Task: estimate the ML-r2SCAN meta-GGA result for nickel dissolved at low concentration in bct indium.
Answer: solution energy relative to the elemental solute 0.95 eV

Task: estimate the ML-r²SCAN+rVV10 result for ordered AgMg₀.₅Hg₀.₅Br₃ (P1).
Answer: predicted electronic band gap 1.72 eV

Q: What does ML-r²SCAN+rVV10 give for Ba₂Sr₂GaAuO₂ (P6₃/mmc)?
A: The bare plasma frequency ωpl is 2.15 eV.

Task: estimate the ML-r2SCAN meta-GGA result for the (010) facet of InAlSe₃ (Cc).
Answer: IP 5.94 eV

Task: estimate the ML-HSE06 hybrid DFT result for the (101) facet of TbAsS₄ (Aea2) (from the bulk band edges) (remark: 4f levels left out).
Answer: IP 6.70 eV

Q: What does ML-r²SCAN, from the Fermi surface give for Re3Ni2Y (Pmma)?
A: The average plasma frequency is 3.18 eV.

Q: What does ML-r2SCAN meta-GGA give for the (011) facet of tetraphosphorus nonasulfide (P2₁/c) (from the bulk band edges)?
A: The IP is 6.49 eV.

Task: estimate the ML-r2SCAN meta-GGA result for ordered HgTe₀.₂Se₀.₈ (I4̄m2).
Answer: compression modulus 47.0 GPa

Task: estimate the ML-r2SCAN meta-GGA result for the (311) facet of Ru₃Co (Fm3̄m).
Answer: electron work function 4.57 eV

Q: What does ML-DD-RSH-CAM with spin-orbit coupling give for Rb2NaCa6I3O18 (P21/c)?
A: The predicted electronic band gap is 6.61 eV.

Q: What does ML-r2SCAN meta-GGA give for B in Ru at 850 K?
A: The segregation free energy at grain boundaries (ΔF_seg) is -1.59 eV.

Q: What does ML-r²SCAN+rVV10 give for the (11-22) surface of RhTi5 (P6322)?
A: The electron work function is 3.84 eV.